Estimates for ideal, clean interfaces

When hexagonal WC(10$\bar{1}$0) deposited on orthorhombic PdSi(111) is calculated with ML-r²SCAN+rVV10, the work of separation W$_{sep}$ is 3.07 J/m^2.
We ran ML-r²SCAN+rVV10 on P42/mnm MoO2(101) on P63/mmc K3P(10-10) (remark: this method failed a lab check: work of separation) and found that its work of separation W$_{sep}$ is 1.04 J/m^2.
We ran ML-r²SCAN+rVV10 on tetragonal SrNb$_4$O$_6$(001) deposited on orthorhombic SrHfO$_3$(010) (remark: this method failed a lab check: work of separation) and found that its work of separation W$_{sep}$ is 2.93 J/m^2.
We ran ML-r²SCAN+rVV10 on CaF2-type NiSi$_2$(111) deposited on cubic LiZn(111) and found that its work of separation W$_{sep}$ is 1.7 J/m^2.
We ran ML-r²SCAN+rVV10 on hexagonal Hf(10$\bar{1}$1) deposited on tetragonal AlGaAs$_2$(001) [zincblende (100)] (remark: this method failed a lab check: work of separation) and found that its work of separation W$_{sep}$ is 2.59 J/m^2.
We ran ML-r²SCAN+rVV10 on P4/mbm Ta3B2(110) on I-4 BAsO4(100) (remark: this method failed a lab check: work of separation) and found that its work of separation W$_{sep}$ is 4.03 J/m^2.
We ran ML-r²SCAN+rVV10 on face-centered cubic Au(110) deposited on cubic NiAl(110) and found that its work of separation W$_{sep}$ is 3.06 J/m^2.
We ran ML-r²SCAN+rVV10 on Fm-3m Ir(100) on Cmc21 BaZnF4(010) (remark: this method failed a lab check: work of separation) and found that its work of separation W$_{sep}$ is 0.47 J/m^2.
We ran ML-r²SCAN+rVV10 on hexagonal ScB$_2$(10$\bar{1}$1) deposited on hexagonal Ho(0001) and found that its work of separation W$_{sep}$ is 2.98 J/m^2.
When cubic ZrRu(110) deposited on hexagonal SrAgP(10$\bar{1}$0) is calculated with ML-r²SCAN+rVV10 (remark: this method failed a lab check: work of separation), the work of separation W$_{sep}$ is 1.6 J/m^2.
When orthorhombic NiGe(001) deposited on rhombohedral LiPb(10$\bar{1}$1) is calculated with ML-r²SCAN+rVV10, the work of separation W$_{sep}$ is 1.6 J/m^2.
When hexagonal Ti(10$\bar{1}$1) deposited on polar orthorhombic ZrO$_2$(110) is calculated with ML-r²SCAN+rVV10 (remark: this method failed a lab check: work of separation), the work of separation W$_{sep}$ is 3.17 J/m^2.